These calculated values have been blurred a little, so none is exact

formula  symmetry  case  method  remark  result
beta-Ga2O3  C2/m  Be on Ga's site next to interstitial H  approximate DFT-HSE06  -  binding energy (positive if they attract) (Fermi level at the host's own trapped hole's level) 0.18 eV
HfSiO4  I41/amd  Si on Hf's site next to Y on Hf's site  approximate DFT-HSE06  the host may rearrange around Si_Hf–Y_Hf(+1)  transition level above valence band (+1/0) 0.91 eV
diamond cubic Si  -  As<sub>Si</sub>–C<sub>Si</sub> complex  approximate DFT-HSE06  -  binding energy (positive if they attract) (As_Si(+1) + C_Si(0) → As_Si–C_Si(+1)) -0.58 eV
m-HfO<sub>2</sub>  -  C<sub>O</sub>–Y<sub>Hf</sub> complex  approximate DFT-HSE06  -  transition level above valence band (0/-2) 3.91 eV
α-quartz SiO<sub>2</sub>  P3<sub>2</sub>21  Ge<sub>Si</sub>–V<sub>O</sub> complex  approximate DFT-HSE06  Ge_Si–v_O(+2) may not be converged  transition level above valence band (+2/0) 1.77 eV
ZrO2  P21/c  Ru migration by the interstitial mechanism, monoclinic, charge +4, unpaired electrons: 2  approximate DFT-HSE06  -  migration barrier (along [1 0 1]) 2.64 eV
wurtzite AlN  P63mc  B on Al's site next to Mg on Al's site  approximate DFT-HSE06  -  binding energy (positive if they attract) (B_Al(0) + Mg_Al(-1) → B_Al–Mg_Al(-1)) 0.04 eV
wurtzite ZnO  P63mc  Cl on O's site next to Cu on Zn's site  approximate DFT-HSE06  -  binding energy (positive if they attract) (Fermi level at mid-gap) 0.54 eV
diamond-cubic Ge  -  C<sub>Ge</sub>–F<sub>i</sub> complex  approximate DFT-HSE06  -  binding energy (positive if they attract) (C_Ge(0) + F_i(+1) → C_Ge–F_i(+1)) 0.98 eV
ordered ferroelectric HfZrO<sub>4</sub>  -  interstitial titanium (Ti<sub>i</sub>) diffusion, q=+4  approximate DFT-HSE06  The lowest form's or the saddle's largest moves, in the smaller cell and then in HSE06, add up to over 0.8 Å, so HSE06's value is less sure  migration barrier (along [1 0 0]) 3.15 eV
zinc blende BN  -  Si<sub>B</sub>–V<sub>N</sub> complex  approximate DFT-HSE06  -  transition level above valence band (+2/+1) 3.16 eV
4H-SiC  -  Cl<sub>C</sub>–C<sub>i</sub> complex  approximate DFT-HSE06  Cl_C–C_i(-1) has rearranged away from the named sites  binding energy (positive if they attract) (Fermi level at the conduction band's bottom) 2.99 eV
wurtzite GaN  -  O<sub>N</sub>–V<sub>Ga</sub> complex  approximate DFT-HSE06  -  binding energy (positive if they attract) (between neutral defects) 3.41 eV
GaP  F-43m  Br migration by the interstitial mechanism, zinc-blende, charge -1  approximate DFT-r2SCAN  The lowest form's or the saddle's largest moves, in the smaller cell and then in HSE06, add up to over 0.8 Å, so HSE06's value is less sure  migration barrier (in all three dimensions) 0.84 eV
bromellite (BeO)  -  F<sub>O</sub>–V<sub>Be</sub> complex  approximate DFT-HSE06  -  binding energy (positive if they attract) (between neutral defects) 8.04 eV
alpha-Al<sub>2</sub>O<sub>3</sub>  R-3c  Mg<sub>Al</sub>–Y<sub>Al</sub> complex  approximate DFT-HSE06  -  binding energy (positive if they attract) (Mg_Al(0) + Y_Al(0) → Mg_Al–Y_Al(0)) 0.35 eV
MgO  Fm-3m  Sn migration by the vacancy mechanism, rock-salt, on Mg's site, paired with a vacancy of Mg, charge 0  approximate DFT-r2SCAN  -  migration barrier (in all three dimensions) 3.08 eV
c-In<sub>2</sub>O<sub>3</sub>  -  N<sub>O</sub>–W<sub>In</sub> complex  approximate DFT-HSE06  -  binding energy (positive if they attract) (Fermi level at mid-gap) 1.01 eV
YOF  R-3m  C migration by the interstitial mechanism, rhombohedral, charge -2  approximate DFT-r2SCAN  At the highest saddle the closed shell isn't the lowest electronic state  migration barrier (within the (0 0 1) plane) 2.73 eV
InGaZnO4  P2/m  Mg on Zn's site next to Sn on Ga's site, an ordered alloy  approximate DFT-HSE06  -  binding energy (positive if they attract) (Mg_Zn(0) + Sn_Ga(+1) → Mg_Zn–Sn_Ga(+1)) 0.03 eV
diamond (C)  -  O<sub>C</sub>–S<sub>C</sub> complex  approximate DFT-HSE06  -  binding energy (positive if they attract) (O_C(0) + S_C(+2) → O_C–S_C(+2)) 2.86 eV
A-La<sub>2</sub>O<sub>3</sub>  -  F<sub>O</sub>–Si<sub>La</sub> complex  approximate DFT-HSE06  -  transition level above valence band (+2/0) 4.39 eV
Y3Al5O12  Ia-3d  In migration by the interstitial mechanism, garnet, charge +1  approximate DFT-r2SCAN  -  migration barrier (in all three dimensions) 0.49 eV
zinc blende AlAs  -  interstitial iron (Fe<sub>i</sub>) diffusion, q=0, unpaired electrons: 2  approximate DFT-r2SCAN  -  migration barrier (in all three dimensions) 0.52 eV
rhombohedral LaAlO<sub>3</sub>  -  interstitial hafnium (Hf<sub>i</sub>) diffusion, q=+2, unpaired electrons: 2  approximate DFT-HSE06  In HSE06 the form with 0 unpaired electrons is 0.05 eV lower, and its own barrier is 2.66 eV  migration barrier (in all three dimensions) 2.87 eV
rhombohedral LiTaO<sub>3</sub>  -  interstitial ruthenium (Ru<sub>i</sub>) diffusion, q=+2  approximate DFT-HSE06  -  migration barrier (in all three dimensions) 2.92 eV
SiGe  F-43m  Fe migration by the interstitial mechanism, ordered zinc-blende, charge +1, unpaired electrons: 3  approximate DFT-r2SCAN  The search reached its limit of time before it had tried every likely hop, so a lower path is likelier than usual  migration barrier (in all three dimensions) 0.24 eV
tetragonal SrTiO<sub>3</sub>  -  interstitial helium (He<sub>i</sub>) diffusion, q=0  approximate DFT-HSE06  -  migration barrier (in all three dimensions) 0.16 eV
2H-WSe2  P63/mmc  N on Se's site next to a vacancy of Se  approximate DFT-HSE06  -  binding energy (positive if they attract) (N_Se(0) + v_Se(0) + h⁺ → N_Se–v_Se(+1)) 2.03 eV
Ni  Fm-3m  Mg migration by the vacancy mechanism, fcc, on Ni's site, paired with a vacancy of Ni  approximate DFT-r2SCAN  -  migration barrier (in all three dimensions) 1.15 eV
2H-MoS2  P63/mmc  Se on S's site next to interstitial H  approximate DFT-HSE06  -  binding energy (positive if they attract) (Se_S(0) + H_i(-1) → Se_S–H_i(-1)) -0.02 eV
fluorite-type CaF<sub>2</sub>  -  interstitial antimony (Sb<sub>i</sub>) diffusion, q=-1  approximate DFT-r2SCAN  The lowest form's or the saddle's largest moves, in the smaller cell and then in HSE06, add up to over 0.8 Å, so HSE06's value is less sure  migration barrier (in all three dimensions) 0.44 eV